Surrogate-model predictions

According to surrogate r2SCAN+rVV10, a cubic ScPd₃ (110)/cubic NaCl (100) junction (remark: this method failed a lab check: work of separation) has a work of separation W_sep of 0.83 J/m2.
According to surrogate r2SCAN+rVV10, P-3m1 Er2O2Se(0001) on R-3m RbPrSe2(10-11) has a work of separation W_sep of 0.54 J/m2.
According to surrogate r2SCAN+rVV10, a tetragonal CoPt (100)/cubic antiperovskite K₃AuO (110) junction (remark: this method failed a lab check: work of separation) has a work of separation W_sep of 1.59 J/m2.
At the surrogate r2SCAN+rVV10 level, a marcasite-type NiSb₂ (101)/cubic Na₂Se (110) junction (remark: this method failed a lab check: work of separation) shows a work of separation W_sep of 0.5 J/m2.
According to surrogate r2SCAN+rVV10, the Tl (0001)/Mo-terminated CuAl2-structured Mo₂B (001) interface (remark: this method has passed no lab check, and failed one on pairs that react) has a work of separation W_sep of 2.08 J/m2.
According to surrogate r2SCAN+rVV10, a tetragonal Si₃Ge (112) [diamond structure (110)]/hexagonal GaN (112̄0) junction has a work of separation W_sep of 2.38 J/m2.
According to surrogate r2SCAN+rVV10, an orthorhombic Pt₂Ge₃ (100)/orthorhombic Nb₂B₃ (010) junction has a work of separation W_sep of 4.2 J/m2.
At the surrogate r2SCAN+rVV10 level, a cubic Yb (100)/β-Mg₂Si (110) junction (remark: this method failed a lab check: work of separation) shows a work of separation W_sep of 1.62 J/m2.
At the surrogate r2SCAN+rVV10 level, a fcc Pb (110)/cubic GaAs (110) junction (remark: this method failed a lab check: work of separation) shows a work of separation W_sep of 0.68 J/m2.
According to surrogate r2SCAN+rVV10, a hexagonal ScB₂ (112̄0)/cubic LaH₂ (111) junction has a work of separation W_sep of 2.03 J/m2.
According to surrogate r2SCAN+rVV10, an α-Al (110)/η′-Cu₆Sn₅ (001) junction has a work of separation W_sep of 1.91 J/m2.
At the surrogate r2SCAN+rVV10 level, a cubic Fe (110)/Mn5Si3-type Y₅Si₃ (101̄0) junction shows a work of separation W_sep of 3.49 J/m2.
At the surrogate r2SCAN+rVV10 level, a Cu3Au-type PaIr₃ (111)/fcc Pt (111) junction shows a work of separation W_sep of 4.71 J/m2.
According to surrogate r2SCAN+rVV10, a cubic Mo₃Ga (110)/β-Mn-type Mo₃Al₂C (110) junction has a work of separation W_sep of 5.09 J/m2.
According to surrogate r2SCAN+rVV10, P213 RhSi(100) on Cmcm TaB(010) has a work of separation W_sep of 4.78 J/m2.
At the surrogate r2SCAN+rVV10 level, an orthorhombic TlF₃ (101)/cubic SnTe (111) junction shows a work of separation W_sep of 1.92 J/m2.
At the surrogate r2SCAN+rVV10 level, a tetragonal FeNi (001)/orthorhombic SiS₂ (110) junction (remark: this method failed a lab check: work of separation) shows a work of separation W_sep of 1.11 J/m2.
At the surrogate r2SCAN+rVV10 level, P63/mmc Ru(0001) on F-43m GaP(110) (remark: this method failed a lab check: work of separation) shows a work of separation W_sep of 3.03 J/m2.
At the surrogate r2SCAN+rVV10 level, a rutile RuO₂ (110)/cubic GaSb (100) junction (remark: this method failed a lab check: work of separation) shows a work of separation W_sep of 1.69 J/m2.
According to surrogate r2SCAN+rVV10, a hexagonal InN (0001)A/trigonal CaMg₂Sb₂ (0001) junction has a work of separation W_sep of 2.1 J/m2.
At the surrogate r2SCAN+rVV10 level, a tetragonal AgInSe₂ (101)/tetragonal KInTe₂ (211) junction shows a work of separation W_sep of 0.47 J/m2.
According to surrogate r2SCAN+rVV10, a tetragonal YB₄ (100)/monoclinic Ni₃Sn₄ (201̄) junction has a work of separation W_sep of 2.56 J/m2.
At the surrogate r2SCAN+rVV10 level, a CsCl-type SmRh (110)/cubic CoGa (111) junction shows a work of separation W_sep of 3.51 J/m2.
According to surrogate r2SCAN+rVV10, a tetragonal TiAl₃ (001)/tetragonal CdZnTe₂ (001) [zincblende (100)] junction (remark: this method failed a lab check: work of separation) has a work of separation W_sep of 1.52 J/m2.
At the surrogate r2SCAN+rVV10 level, a hexagonal Zr₃Al₃C₅ (0001)/D03 Fe₃Al (110) junction shows a work of separation W_sep of 3 J/m2.
At the surrogate r2SCAN+rVV10 level, a tetragonal Ti₅Se₄ (100)/cubic Nb₃Al₂C (100) junction shows a work of separation W_sep of 1.74 J/m2.
At the surrogate r2SCAN+rVV10 level, the Os (0001)/O-terminated delafossite-structured PtCoO₂ (0001) interface (remark: this method has passed no lab check, and failed one on pairs that react) shows a work of separation W_sep of 3.31 J/m2.
At the surrogate r2SCAN+rVV10 level, a tetragonal Hf₂Ge (101)/hexagonal Hf (0001) junction shows a work of separation W_sep of 3.43 J/m2.
At the surrogate r2SCAN+rVV10 level, an antifluorite Rh₂P (110)/orthorhombic V₆Si₅ (011) junction shows a work of separation W_sep of 3.42 J/m2.
According to surrogate r2SCAN+rVV10, an orthorhombic PtO₂ (100)/cubic BN (110) junction has a work of separation W_sep of 1.38 J/m2.
According to surrogate r2SCAN+rVV10, Fm-3m Ir(111) on I4/mcm Mo5Si3(110) has a work of separation W_sep of 5.55 J/m2.
At the surrogate r2SCAN+rVV10 level, a cubic ScB₁₂ (111)/orthorhombic RuP₂ (010) junction (remark: this method failed a lab check: work of separation) shows a work of separation W_sep of 3.14 J/m2.